# Machine-learning estimates for real and hypothetical materials (not calculations)

## Sc5TiGa6 [Immm]
ML-DFT (r2SCAN) results
interband ε2 (0.5 eV): 40.0

## ScTa2 [I4/mcm, #140]
ML-DFT (r2SCAN) results
interband ε2 (0.5 eV): 71

## PtPd4Y2 [C2/m, #12]
ML-DFT (r2SCAN) results
interband ε2 (0.5 eV): 48

## Ir5NiTi4 [P4/mmm, #123]
ML-DFT (r2SCAN) results
interband ε2 (0.5 eV): 58